ML estimates (not calculations)

formula & symmetry & case & functional & E$_{form}$ [eV] \\
\hline
Ti$_{4}$GeSi$_{3}$ & #11 & V$_\text{Ge}^{×}$ defect, Ge-rich & ML-r²SCAN & 2.38 \\
HgCaSe$_{2}$ & #156 & V$_\text{Se}^{×}$ defect, Se-rich & ML-r²SCAN+rVV10 & 1.50 \\
TiMn$_{2}$Pb$_{3}$O$_{9}$ & #156 & V$_\text{O}^{×}$ defect, O-rich & ML-r²SCAN & 2.47 \\
PrSbCo & #129 & V$_\text{Co}^{×}$ defect, Co-rich & ML-r²SCAN+rVV10 & -0.12 \\
Ca$_{4}$S$_{3}$ & #220 & V$_\text{Ca}^{×}$ defect, Ca-rich & ML-r²SCAN+rVV10 & 0.70 \\
RuAc$_{2}$La$_{2}$Se$_{2}$ & #12 & V$_\text{Ru}^{×}$ defect, Ru-rich & ML-r²SCAN & 0.91 \\
CuCaSeF & #129 & V$_\text{F}^{×}$ defect, F-rich & ML-r²SCAN & 6.75 \\
SnCa$_{2}$S$_{4}$ & #55 & V$_\text{Sn}^{×}$ defect, Sn-rich & ML-r²SCAN+rVV10 & 4.65 \\
Bi$_{2}$Sc$_{3}$S & #71 & V$_\text{Bi}^{×}$ defect, Bi-rich & ML-r²SCAN & 2.64 \\
In$_{2}$Co$_{3}$S$_{2}$ & #166 & V$_\text{Co}^{×}$ defect, Co-rich & ML-r²SCAN & 0.54 \\
Ga$_{4}$Ra$_{3}$O$_{9}$ & #2 & V$_\text{Ra}^{×}$ defect, Ra-rich & ML-r²SCAN & 9.11 \\
AlYN$_{2}$ & #26 & V$_\text{Y}^{×}$ defect, Y-rich & ML-r²SCAN & 8.25 \\
Mo$_{6}$Ca$_{2}$S$_{9}$ & #2 & V$_\text{S}^{×}$ defect, S-rich & ML-r²SCAN & 3.45 \\
Al2Mo2O9 & R-3c & neutral O vacancy, O-rich & ML-r²SCAN & 4.80 \\
Be3Mo2O9 & P-1 & neutral Mo vacancy, Mo-rich & ML-r²SCAN & 11.92 \\
ErCoSi$_{2}$Ir & #139 & V$_\text{Ir}^{×}$ defect, Ir-rich & ML-r²SCAN & 2.88 \\
Zr$_{3}$Sc$_{5}$Sb$_{8}$ & #166 & V$_\text{Sb}^{×}$ defect, Sb-rich & ML-r²SCAN & 3.15 \\
Tl$_{3}$Mn$_{2}$As$_{2}$ & #139 & V$_\text{Tl}^{×}$ defect, Tl-rich & ML-r²SCAN & 0.54 \\
ScTa14NbRu4W4 & F-43m & neutral W vacancy, W-rich & ML-r²SCAN & 3.55 \\
VAg$_{3}$O$_{4}$ & #121 & Va$_\text{O}^{×}$ defect, O-rich & ML-r²SCAN+U & 2.89 \\
IrTi$_{2}$ & #139 & V$_\text{Ir}^{×}$ defect, Ir-rich & ML-r²SCAN & 3.23 \\
TlAsOBr$_{2}$Cl$_{2}$ & #5 & V$_\text{O}^{×}$ defect, O-rich & ML-r²SCAN+rVV10 & 2.22 \\
ZnPdPr & #147 & V$_\text{Pr}^{×}$ defect, Pr-rich & ML-r²SCAN & 2.91 \\
Al$_{2}$CaGe$_{2}$O$_{8}$ & #2 & V$_\text{Ca}^{×}$ defect, Ca-rich & ML-r²SCAN & 12.10 \\